Estimates, from a fitted model

For each compound: ML-estimated energy gap [eV]; ML-estimated atomic volume Ω [Å³/atom]; ML-estimated coefficient of linear thermal expansion [ppm/K]; ML-estimated bulk modulus [GPa]; ML-estimated Debye temperature [kelvin]
Ta0.5Hf0.5N1.52O0.48 is 1.77 11.66 5.1 230 436
EuMg2Bi2As4 is 0.51 25.3 14 42.9 187
Al0.98Ga0.02N is 6.03 10.44 3.9 210 948
Li2.95Na0.05AlP2 is 2.62 16.26 16 49.2 554
Cd0.96Ag0.04S is 2.39 24.5 5.3 59 213
LaAlS3 (space group Pna21) is 3.05 21.7 13 70 334
Cs0.3Rb0.7SnI3 is 1.49 43.5 33 12.8 115
RbInBr4 is 3.84 36.9 32 10.4 115
CeCl0.9Br0.1O is 3.18 19.34 15 79 314
Mg3.49Y0.01As0.6Sb1.4 is 0.86 24.8 20 42.7 260
LaNbS4 is 1.53 22.8 12 67 282
Tl2GaAlSe4 is 1.72 26.3 10 29.7 170
Sr2ScIrO6 is 0.76 12.72 8 172 442
La0.2Sc0.8ZnAsO is 1.36 16.45 13 89 337
InTe0.33Se0.67 is 1.05 30.1 13 31.3 164
Tb4GaAsS9 is 2.29 21.5 12 68 290
Be2AlAgTe4 is 2.40 25.6 8 53 242
Ca0.9Sr0.1MgSi (space group Pnma) is 0.74 23.4 15 54 462
PrGa0.05Sc0.95O3 (space group Pnma) is 5.63 12.93 9 174 518
CrH8N2Cl5 is 2.77 13.40 27 17.5 288
LiNdEuSe3 is 1.82 25.5 15 45.9 234
Lu0.47Ho0.53VO4 is 3.66 13.10 4.6 139 410
SWO is 1.87 14.67 6.1 99 313
RbSc3As2O10 is 4.93 13.99 7.7 92 473
TlTbSe4 is 1.22 26.9 14 38.7 179
Ca3B2TeO9 is 4.29 11.79 11 110 511
SnSe5FeAg3 is 0.86 25.3 9 43.9 170
Na2In2SnSe6 is 2.20 29.4 14 19.6 158
Tl2Hg3Te3.75Se0.25 is 0.82 31.2 22 24.4 109
KInHgSe3 is 2.07 29.7 21 22.2 148
Cu1.85Zn0.66Cd0.352Mg0.088SnS4.1 is 1.43 20.6 9 69 290
CdAgSbS3 is 1.91 22.8 14 35.9 184